Formula	Space group	Theory	Remark	Result
ML MoS₂/NbN(100)	-	ML-r2SCAN+rVV10 with HSE06 band edges	this method failed a lab check	Schottky barrier to the conduction band 0.26 eV
Cs₂₀BiGa₃S₁₆F₈	Amm2, no. 38	ML-DD-r2SCANH with spin-orbit coupling	-	predicted energy gap 3.94 eV
Y₂Zn₃GaGe₆Rh₂	Cmmm, no. 65	ML-DFT (r2SCAN)	-	Drude plasma energy ħΩ_p 3.62 eV
cubic Y₃Al₅O₁₂(110) covered by tetragonal Sr₂TiO₄(001)	-	ML-r2SCAN+rVV10	this method failed a lab check	ideal work of separation 1.89 J/m²